Estimates for ideal, clean interfaces

estimated r²SCAN+rVV10 predicts that the Hf(0001)/MnP-structured NiSi(011) interface (remark: this method has passed no lab check, and failed one on pairs that react) has a W$_{sep}$ of 4.25 J/m2.
estimated r²SCAN+rVV10 gives orthorhombic BaZnF$_4$(010) with a hexagonal Co(0001) overlayer (remark: this method failed a lab check: work of separation) a W$_{sep}$ of 0.44 J/m2.
estimated r²SCAN+rVV10 gives Ir(111) on SrO-ended SrTiO3(001) (cubic perovskite structure) (remark: this method failed a lab check: a work of adhesion's change between two substrates) a W$_{sep}$ of 0.96 J/m2.
estimated r²SCAN+rVV10 predicts that the Ir(001)/rock salt-structured SrO(110) interface (remark: this method failed a lab check: a work of adhesion's change between two substrates) has a W$_{sep}$ of 1.84 J/m2.
estimated r²SCAN+rVV10 gives I4/m Zr5Te4(100) on P21/c MoO2(100) a W$_{sep}$ of 0.87 J/m2.
estimated r²SCAN+rVV10 gives rhombohedral ZnPdF$_6$(0001) with an orthorhombic PbO(100) overlayer a W$_{sep}$ of 0.88 J/m2.
estimated r²SCAN+rVV10 gives rhombohedral RbTbSe$_2$(11-20) with a hexagonal AuSn(10-11) overlayer (remark: this method failed a lab check: work of separation) a W$_{sep}$ of 0.94 J/m2.
estimated r²SCAN+rVV10 predicts that I41md NbAs(001) on P213 PtAl(111) has a W$_{sep}$ of 4.19 J/m2.
estimated r²SCAN+rVV10 gives Pnma LaYO3(001) on I-42d CuInSe2(110) a W$_{sep}$ of 0.91 J/m2.
estimated r²SCAN+rVV10 gives Fd-3m Si(100) on I-42d MgGeAs2(001) a W$_{sep}$ of 1.64 J/m2.
estimated r²SCAN+rVV10 gives Fm-3m Pd(100) on Pm-3n Nb3Au(100) a W$_{sep}$ of 4.82 J/m2.
estimated r²SCAN+rVV10 gives tetragonal Nb$_{21}$S$_8$(110) with a hexagonal CuS(0001) overlayer a W$_{sep}$ of 4.32 J/m2.
estimated r²SCAN+rVV10 gives rhombohedral Ni$_3$C(10-14) with a tetragonal Ti$_5$Si$_4$(101) overlayer a W$_{sep}$ of 4.34 J/m2.
estimated r²SCAN+rVV10 predicts that the Zn(0001)/TiSi$_2$(010) (C49 type) interface (remark: this method has passed no lab check, and failed one on pairs that react) has a W$_{sep}$ of 1.68 J/m2.
estimated r²SCAN+rVV10 predicts that tetragonal SrCu$_2$O$_2$(100) with an orthorhombic Si$_2$N$_2$O(100) overlayer has a W$_{sep}$ of 1.56 J/m2.
estimated r²SCAN+rVV10 gives Pnma PtSi(101) on R3m InSe(0001) (remark: this method failed a lab check: work of separation) a W$_{sep}$ of 0.49 J/m2.